Estimates only: a machine-learned model predicted what each named method would give, and no value below is a calculation or measurement. Some random noise has been added.

For the interface segregation energy (lowest-energy interface site minus semiconductor bulk site) of an interstitial Li atom at the interface that Si(111) forms with YGe (remark: an idealized interface), ML-r2SCAN yields -0.5 eV.
The ML-r2SCAN prediction for the dopant segregation energy of CuGa2 on Si(111) with Sn on a host lattice site at the interface (remark: an idealized interface) is about -0.50 eV.
The ML-r2SCAN number for the segregation energy (dopant energy at the best interface site minus that inside the semiconductor) of the Tm/SiGe(001) heterointerface hosting substitutional B on the Si site (remark: an idealized interface) is -0.99 eV.
Question: For one Cu atom in an interstitial position in the interfacial region of Gd3Si5/Si(110) (remark: an idealized interface), what is the segregation energy in ML-r2SCAN? Answer: -1.6 eV.
In this work, the dopant segregation energy (positive if the dopant prefers the semiconductor interior to every interface site) for Bi at a site normally held by Si at the boundary between Si(001) and a film of amorphous Sc0.9Al0.1O1.5 (remark: an idealized interface; a learned potential made the glass) at the ML-r2SCAN level is -0.1 eV.
In the case of PdGe (MnP type) on Si(111) with substitutional Be at the interface (remark: an idealized interface), the segregation energy (negative when the best interface site is more stable than a site inside the semiconductor) from ML-r2SCAN is -1.48 eV.
For reference, the ML-r2SCAN interfacial segregation energy for the PtZn/Si(001) heterointerface hosting one Ti atom in an interstitial position (remark: an idealized interface) is about -1.70 eV.
Question: For the H_i defect sitting between the PdGe film and the Ge(001) surface (remark: an idealized interface), what is the dopant segregation energy (best interface site relative to the semiconductor interior, negative if the interface is preferred) in ML-r2SCAN? Answer: about -1.0 eV.
As for As occupying one Si site placed at the amorphous Si0.6Ca0.4O1.16N0.29-on-SiGe(001) interface (remark: an idealized interface; a learned potential made the glass), the interfacial segregation energy with ML-r2SCAN comes out at about -0.63 eV.
The ML-r2SCAN prediction for the segregation energy (negative when the best interface site is more stable than a site inside the semiconductor) of a single Cl interstitial at the plane of contact between Cr and Si(111) (remark: an idealized interface) is -3.4 eV.
Applied to the Ti3Rh5/Si(110) interface with the Ga-on-Si substitution (remark: an idealized interface), ML-r2SCAN gives the dopant segregation energy as -1.1 eV.
The ML-r2SCAN number for the solute segregation energy (energy with the dopant at its preferred interface site less that with it in the semiconductor) of a single Se atom replacing Si at the interface of Ti5Ge3 (Mn5Si3 type) on SiGe(110) (remark: an idealized interface) is -2.7 eV.
Modelling a substitutional B atom at the boundary between Si(110) and a film of Rh2Si (remark: an idealized interface) with ML-r2SCAN, one finds that the dopant segregation energy (best interface site relative to the semiconductor interior, negative if the interface is preferred) is -0.49 eV.
For P on the Si sublattice where Pb meets Si(001) (remark: an idealized interface), the dopant segregation energy expected from ML-r2SCAN is about -1.0 eV.
System: substitutional Al in the interfacial region of PtGe/Si(111) (remark: an idealized interface); functional: ML-r2SCAN; interface segregation energy (lowest-energy interface site minus semiconductor bulk site): -1.38 eV.
Estimated best-site segregation energy (interface minus semiconductor interior) for a single Cr interstitial at the Ge(111) face beneath a layer of TiSi (remark: an idealized interface) (ML-r2SCAN): about -2.4 eV.
Result for the Pd interstitial at the ZrPt3 (relaxed from COD 1522858)/Ge(110) interface (remark: an idealized interface), ML-r2SCAN level, segregation energy (best interface site versus semiconductor bulk, negative values favour pile-up): about -1.36 eV.
Note on interstitial O located at the Ge(110)/Lu3Si5 boundary (remark: an idealized interface): dopant segregation energy (best interface site relative to the semiconductor interior, negative if the interface is preferred) with ML-r2SCAN is -3.93 eV.
